hexagonal SnInTi₄N₂ (P6̄m2) was studied in ML-r²SCAN, where its avg. Im ε_inter for λ from 800 to 2500 nm equals 32.7. Within ML-r²SCAN, Mn2Ga2Pd7 (C2/m) is found to have an avg. Im ε_inter for λ from 800 to 2500 nm of 40.3. cubic SnAlNi (F4̄3m) was studied in ML-r²SCAN, where its avg. Im ε_inter for λ from 800 to 2500 nm equals 8.0. rhombohedral Ni₁₃Re₆Al₆Mn₂Ge₃ (R3̄m) was studied in ML-r²SCAN, where its avg. Im ε_inter for λ from 800 to 2500 nm equals 39.3. Within ML-r²SCAN, tetragonal ZrCu₂B (P4/mmm) is found to have an avg. Im ε_inter for λ from 800 to 2500 nm of 24.1. Within ML-r²SCAN, cubic Co₃Ni (Pm3̄m) is found to have an avg. Im ε_inter for λ from 800 to 2500 nm of 33.4. MoCr2IrN (P4/mmm) was studied in ML-r²SCAN, where its avg. Im ε_inter for λ from 800 to 2500 nm equals 46.8. Within ML-r²SCAN, orthorhombic Pt₁₁Cu₆La₆ (Fmmm) is found to have an avg. Im ε_inter for λ from 800 to 2500 nm of 37.3. Within ML-r²SCAN, monoclinic Al₂Cu₄Zn₃ (C2/m) is found to have an avg. Im ε_inter for λ from 800 to 2500 nm of 23.0. Within ML-r²SCAN, tetragonal Pt₂Sc₂Y (I4/mmm) is found to have an avg. Im ε_inter for λ from 800 to 2500 nm of 28.4. Within ML-r²SCAN, tetragonal Cu₂Ni₄Ca (P4₂/mnm) is found to have an avg. Im ε_inter for λ from 800 to 2500 nm of 42.9. monoclinic La₁₆SbTe₈Se₃S₄ (P2/m) was studied in ML-r2SCAN+rVV10, where its avg. Im ε_inter for λ from 800 to 2500 nm equals 21.8. Within ML-r²SCAN, ScCu2Ga2 (P4/nmm) is found to have an avg. Im ε_inter for λ from 800 to 2500 nm of 28.4. monoclinic Cu₄Ni₂Mg₃ (C2/m) was studied in ML-r²SCAN, where its avg. Im ε_inter for λ from 800 to 2500 nm equals 31.3. Within ML-r²SCAN, hexagonal Pd₆Ag₂₀Ga₂₅Zn₄ (P6̄2m) is found to have an avg. Im ε_inter for λ from 800 to 2500 nm of 73.0. CeW2 (Fd-3m) was studied in ML-r²SCAN, where its avg. Im ε_inter for λ from 800 to 2500 nm equals 59.5. SrCa2Ir2RhN3 (I4mm) was studied in ML-r²SCAN, where its avg. Im ε_inter for λ from 800 to 2500 nm equals 20.3. cubic Ga₃Ni (Pm3̄m) was studied in ML-r²SCAN, where its avg. Im ε_inter for λ from 800 to 2500 nm equals 29.8. Within ML-r²SCAN, tetragonal Al₂Co₂₅Si₁₀Ni₃ (P4/mmm) is found to have an avg. Im ε_inter for λ from 800 to 2500 nm of 30.7. Within ML-r²SCAN, orthorhombic Ir₂Sm₃Ge₂ (Cmcm) is found to have an avg. Im ε_inter for λ from 800 to 2500 nm of 30.3. Y9Zr2ScTi12 (Cm) was studied in ML-r²SCAN, where its avg. Im ε_inter for λ from 800 to 2500 nm equals 39.6. Within ML-r²SCAN, orthorhombic Fe₆VNb (Pmm2) is found to have an avg. Im ε_inter for λ from 800 to 2500 nm of 39.8. Within ML-r²SCAN, tetragonal RuSmSi (P4/nmm) is found to have an avg. Im ε_inter for λ from 800 to 2500 nm of 22.3. Ca3AuPt3Si2 (P-62m) was studied in ML-r²SCAN, where its avg. Im ε_inter for λ from 800 to 2500 nm equals 30.5.